# Predictions of a model fitted to DFT for possibly hypothetical materials (not calculations)

amorphous Ge29S23Se48 by an ML model of a learned potential → density 3.40 g/cm³
amorphous Sb76Sc16Mg8 oxynitride with 32% N by an ML model of a learned potential → density 4.99 g/cm³
amorphous As71Sc29 oxynitride with 22% N by an ML model of a learned potential → density 4.05 g/cm³
Si₀.₇₁Y₀.₂₉O₁.₁₂₉N₀.₄₈₄ glass by an ML model of a learned potential → density 3.43 g/cm³
Ga₁₇Ge₂₁Te₉Se₅₃ glass (at.%) by an ML model of a learned potential → density 4.59 g/cm³
Si₀.₈₈Mg₀.₁₂O₁.₃₆₇N₀.₃₄₂ glass by an ML model of a learned potential → density 2.48 g/cm³
Ge₁₃Si₉Te₇₈ glass (at.%) by an ML model of a learned potential → density 5.12 g/cm³
amorphous Al42Ta42Si16 oxide by an ML model of a learned potential → density 4.80 g/cm³
Ga₁₇Ge₁₈Te₂₇S₃₈ glass (at.%) by an ML model of a learned potential → density 4.17 g/cm³
Si₀.₅La₀.₄Y₀.₁O₁.₅N₀.₁₆₇ glass by an ML model of a learned potential → density 4.54 g/cm³
Si₀.₉₁Y₀.₀₉O₁.₁₉N₀.₅₁ glass by an ML model of a learned potential → density 2.78 g/cm³
(SiO₂)₀.₇₉₅(Al₂O₃)₀.₁₃₆(BaO)₀.₀₆₈ glass by an ML model of a learned potential → density 2.49 g/cm³
amorphous Si45Sr22Sc22Ti11 oxide by an ML model of a learned potential → density 3.27 g/cm³
Ga₃Ge₂₂Si₅Te₁₃Se₅₇ glass (at.%) by an ML model of a learned potential → density 4.13 g/cm³
Si₂₀Sb₆Se₇₄ glass (at.%) by an ML model of a learned potential → density 3.65 g/cm³
Ge₄₁Se₅₉ glass (at.%) by an ML model of a learned potential → density 4.43 g/cm³